# Surrogate-model predictions for possibly hypothetical materials (not calculations)

[ML-r2SCAN] Y2ScAu (P21/m): B/G = 2.52
[ML-r2SCAN] BaNiPdSn2 (I-4m2): B/G = 2.89